Output of a DFT surrogate

Calculations on amorphous Al58B17Zr13Si12 oxynitride with 65% N with ML-DFT-r2SCAN (remark: a learned potential made the glass) yield a static dielectric constant of 11.

Calculations on AlSbTeSe glass (atomic ratio Al:Sb:Te:Se = 21:23:5:51) with ML-DFT-r2SCAN (remark: a learned potential made the glass) yield a static dielectric constant of 18.

With ML-DFT-r2SCAN, we obtain for SiBN:H glass (60 at.% Si, 7 at.% B, 8 at.% N and 25 at.% H, mass density 1.971 g cm⁻³) (remark: a learned potential made the glass) a static dielectric constant of 12.

Calculations on Ta15.7Ti10.1Ge4.9O69.3 glass with ML-DFT-r2SCAN (remark: a learned potential made the glass) yield a static dielectric constant of 18.

Calculations on amorphous Zr80Ta20 oxide with ML-DFT-r2SCAN (remark: a learned potential made the glass) yield a static dielectric constant of 23.

With ML-DFT-r2SCAN, we obtain for B27.5Nb7.1Lu2.6O62.8 glass (remark: a learned potential made the glass) a static dielectric constant of 6.9.

Calculations on amorphous Si52Te28Se20 with ML-DFT-r2SCAN (remark: a learned potential made the glass) yield a static dielectric constant of 10.

Calculations on GaS glass (atomic ratio Ga:S = 41:59) with ML-DFT-r2SCAN (remark: a learned potential made the glass) yield a static dielectric constant of 10.

With ML-DFT-r2SCAN, we obtain for amorphous Y46Zr43Nb11 oxide (remark: a learned potential made the glass) a static dielectric constant of 22.

Calculations on TaNH glass (atomic ratio Ta:N:H = 38:31:31, mass density 2.218 g cm⁻³) with ML-DFT-r2SCAN (remark: a learned potential made the glass) yield a static dielectric constant of 17.

With ML-DFT-r2SCAN, we obtain for Ge12.4Ga9.7W6.9Zn5.5O65.5 glass (remark: a learned potential made the glass) a static dielectric constant of 9.

Calculations on Si–La–B–O–N glass (32.1 at.% Si, 7 at.% La, 2.1 at.% B, 20.6 at.% O and 38.2 at.% N) with ML-DFT-r2SCAN (remark: a learned potential made the glass) yield a static dielectric constant of 11.